Surrogate-model predictions for possibly hypothetical materials (not first-principles results).

Task: estimate the ML-r2SCAN result for Ca2AlNbO6 [R3].
Answer: ion-clamped dielectric constant (r²SCAN) 4.1

Q: What does ML-HSE06 give for monoclinic AgBi3O6 [P2_1/c, No. 14]?
A: The ε∞ is 6.3.

Q: What does ML-r2SCAN give for RbAu(SeO4)2 [R3c]?
A: The ε∞ is 3.4.

Q: What does ML-r2SCAN give for triclinic Ra3Hf2O7 [P1, No. 1]?
A: The ε∞ is 4.2.

Q: What does ML-r2SCAN give for trigonal CoTiAs2O6 [P3m1, No. 156]?
A: The ion-clamped dielectric constant (r²SCAN) is 4.8.

Q: What does ML-HSE06 give for tetragonal Ba2LaUO6 [I4/m, No. 87]?
A: The ε∞ is 3.9.

Task: estimate the ML-HSE06 result for rhombohedral Ba6BiSc(BO3)6 [R-3, No. 148].
Answer: ε∞ 3.3

Q: What does ML-r2SCAN give for DyHoTeS2 [C2]?
A: The ε∞ is 6.6.

Q: What does ML-r2SCAN+U and HSE06 give for In7IrVO8 [F-43m]?
A: The ε∞ is 6.2.

Task: estimate the ML-r2SCAN and r2SCAN+rVV10 result for Ga2TeS4 [I4/m].
Answer: ε∞ 7.4

Task: estimate the ML-r2SCAN result for rhombohedral Li6TlNbO6 [R-3m, No. 166].
Answer: ε∞ 4.2

Q: What does ML-r2SCAN give for tetragonal Ca2NiSi2O7 [P-42_1m, No. 113]?
A: The ion-clamped dielectric constant (r²SCAN) is 3.0.